Machine-learning estimates for known or invented materials

We ran ML-r2SCAN meta-GGA on the Ni$_{11}$In$_{3}$(0 7 1) surface (Amm2, no. 38) and found that its surface energy is 1.6 J/m2.
We ran ML-r2SCAN+U and HSE06 on KFeAs2O7 (P21/c) and found that its high-frequency dielectric constant is 3.1.
When a Li substitutional on Cd ($\mathrm{Li_{Cd}}$) in Cd$_{2}$VN$_{3}$ (Cmc2$_{1}$, no. 36) is calculated with ML-r2SCAN with HSE06 band edges (remark: further charges may be stable), the transition level ε(0/−) measured from the VBM is 0.1 eV.
We ran ML-r2SCAN+rVV10 with HSE06 band edges on La$_{2}$O$_{2}$S(01-11) (P-3m1) with an AlSb(110) (F-43m) overlayer and found that its valence band step from La$_{2}$O$_{2}$S to AlSb is 2.3 eV.
When a neutral N vacancy in Sc4TaN4 (I4/m) (N-rich) is calculated with ML-r2SCAN meta-GGA, the formation energy is 4.3 eV.
We ran ML-HSE06+D3 on ZnAs$_{2}$Se$_{4}$ (R-3m, no. 166) and found that its estimated energy gap is 0.8 eV.
When Li(110) on Pt2Si(101) (ThH2 structure) is calculated with ML-r2SCAN+rVV10 (remark: this method failed a lab check), the work of separation W$_{sep}$ is 2.6 J/m2.
We ran ML-r2SCAN+rVV10 on a neutral Mg vacancy defect ($\mathrm{Vac_{Mg}}$) in ordered Mg$_{0.5}$Cd$_{0.5}$GeAs$_{2}$ (I-4, no. 82) (Mg-rich limit) and found that its formation energy is 3.2 eV.
When the (001) surface of Sn5Te4S (I4/m) is calculated with ML-r2SCAN+rVV10, the E$_{vac}$ − E$_{VBM}$ is 4.3 eV.
When the (001) surface of Mg2PaNpO8 (Cmmm) (from the bulk band edges) is calculated with ML-HSE06 hybrid DFT, the E$_{vac}$ − E$_{VBM}$ is 7.4 eV.
We ran ML-r2SCAN+rVV10 on the TlAsS$_{4}$(0 0 1) surface (P-1, no. 2) and found that its surface energy is 0.2 J/m2.
When monolayer ZrS2 on TiN(100) is calculated with ML-r2SCAN+rVV10 with HSE06 band edges (remark: this method failed a lab check), the n-SBH is 0.3 eV.
When Ba$_{2}$SrPbSe$_{4}$ (P2/m, no. 10) is calculated with ML-r2SCAN+rVV10, the formation enthalpy is -1.9 eV/atom.
When LiEuPS$_{4}$ (I4$_{1}$/acd, no. 142) is calculated with ML-HSE06 hybrid DFT, the high-frequency dielectric constant is 4.4.
We ran ML-r2SCAN meta-GGA on Hf$_{2}$CuAl$_{3}$ (P6$_{3}$/mmc, no. 194) and found that its plasma frequency ω$_{p}$ is 3.4 eV.
When Ac$_{4}$Be$_{3}$Ga$_{6}$O$_{17}$ (P-1, no. 2) is calculated with ML-HSE06 hybrid DFT, the high-frequency dielectric constant is 3.8.